Machine-learning estimates, not calculations

{"formula": "zinc-blende AlAs", "case": "Sn_i diffusion, +1 charge state", "xc": "surrogate DFT-r2SCAN", "migration barrier [eV]": 1.22}
{"formula": "fluorite-type CaF2", "case": "diffusion of Ca-site Sc via Ca vacancies, -1 charge state", "xc": "estimated DFT-r2SCAN", "migration barrier [eV]": 2.43}
{"formula": "bixbyite In2O3", "case": "Cd_i diffusion, +2 charge state", "xc": "ML-predicted DFT-r2SCAN", "migration barrier [eV]": 0.77}
{"formula": "fluorite-type NiSi2", "case": "diffusion of Ni-site Fe via Ni vacancies", "xc": "estimated DFT-r2SCAN", "migration barrier [eV]": 3.82}
{"formula": "zinc-blende ZnTe", "case": "diffusion of Zn-site Nb via Zn vacancies, -2 charge state", "xc": "ML-predicted DFT-HSE06", "migration barrier [eV]": 1.57}
{"formula": "4H-SiC", "case": "Ni_i diffusion, +2 charge state", "xc": "ML-predicted DFT-r2SCAN", "migration barrier [eV]": 2.32}
{"formula": "zinc-blende BN", "case": "Sr_i diffusion, +2 charge state", "xc": "estimated DFT-HSE06", "migration barrier [eV]": 2.19}
{"formula": "θ-Al2O3", "case": "Cr_i diffusion, +1 charge state", "xc": "ML-DFT-r2SCAN", "migration barrier [eV]": 0.39}
{"formula": "β-Si3N4", "case": "Bi_i diffusion, neutral", "xc": "estimated DFT-r2SCAN", "migration barrier [eV]": 0.31}
{"formula": "tetragonal SrTiO3", "case": "Mo_i diffusion, +4 charge state", "xc": "ML-predicted DFT-HSE06", "migration barrier [eV]": 2.41}
{"formula": "ZrO2", "sg": "P21/c", "case": "vanadium migration by the interstitial mechanism, monoclinic, charge +2", "xc": "ML-DFT-HSE06", "migration barrier [eV]": 2.7}
{"formula": "β-Ga2O3", "case": "Re_i diffusion, +4 charge state", "xc": "ML-estimated DFT-r2SCAN", "migration barrier [eV]": 1.72}